Learned estimates of DFT results for real and hypothetical materials (not simulated directly).

[ML-r2SCAN+rVV10] Th2H2BrS3 in #156: DOS effective mass m*_DOS (holes) = 5 m0
[ML-r2SCAN+rVV10] Na15Dy2Y3Sb10 in #4: DOS effective mass m*_DOS (holes) = 1.2 m0
[ML-r2SCAN+U+rVV10] KRbBa2Mn2Br10 in #15: DOS effective mass m*_DOS (holes) = 6 m0
[ML-DFT (r2SCAN)] ZnInPS in #160: DOS effective mass m*_DOS (holes) = 1.2 m0
[ML-r2SCAN+rVV10] C2H4I8O6 in #2: DOS effective mass m*_DOS (holes) = 2.7 m0
[ML-r2SCAN+U] YMo19O59 in #1: DOS effective mass m*_DOS (holes) = 7 m0
[ML-r2SCAN+rVV10] C6H14N2O9 in #166: DOS effective mass m*_DOS (holes) = 11 m0
[ML-r2SCAN+U] Cu5Br2O2(PO4)4 in #5: DOS effective mass m*_DOS (holes) = 7 m0
[ML-r2SCAN+rVV10] NdCuS2 in #166: DOS effective mass m*_DOS (holes) = 2.0 m0
[ML-r2SCAN+U] Ni4Mn2PtO10 in Cmce: DOS effective mass m*_DOS (holes) = 3.8 m0
[ML-r2SCAN+U] RbPuCl4 in #15: DOS effective mass m*_DOS (holes) = 15 m0
[ML-r2SCAN+rVV10] ReSbOF10 in #65: DOS effective mass m*_DOS (holes) = 22 m0
[ML-DFT (r2SCAN)] TlSbF6 in #148: DOS effective mass m*_DOS (holes) = 7 m0
[ML-r2SCAN+U+rVV10] BiTlFe2I8 in C2/m: DOS effective mass m*_DOS (holes) = 6 m0
[ML-DFT (r2SCAN)] LaYCu2O2S2 in #99: DOS effective mass m*_DOS (holes) = 3.1 m0
[ML-r2SCAN+rVV10] RbAgBrCl in Cmcm: DOS effective mass m*_DOS (holes) = 2.2 m0
[ML-r2SCAN+rVV10] C13H17NO3Ru3 in #2: DOS effective mass m*_DOS (holes) = 13 m0
[ML-DFT (r2SCAN)] KScMo2O8 in #13: DOS effective mass m*_DOS (holes) = 7 m0
[ML-DFT (r2SCAN)] Mg3Be3SeSO12 in #14: DOS effective mass m*_DOS (holes) = 11 m0
[ML-r2SCAN+rVV10] KLiPtCl6 in #149: DOS effective mass m*_DOS (holes) = 11 m0
[ML-r2SCAN+rVV10] Mg3S2Br2 in #12: DOS effective mass m*_DOS (holes) = 3.1 m0
[ML-r2SCAN+rVV10] LaAgSb2O5 in #127: DOS effective mass m*_DOS (holes) = 3.3 m0
[ML-hybrid DFT (HSE06)] Ti6SnGeO16 in #71: DOS effective mass m*_DOS (holes) = 1.7 m0
[ML-HSE06 + spin-orbit coupling] Cu2ZrTe3 in #12: DOS effective mass m*_DOS (holes) = 0.36 m0